* rhodium monoarsenide in contact with AlGaN2 (000-1): ML-r2SCAN with HSE06 band edges (remark: this method failed a lab check) electron barrier 2.39 eV
* BiCuMnSe3 in P2_12_12_1: ML-HSE06 estimated band gap 1.46 eV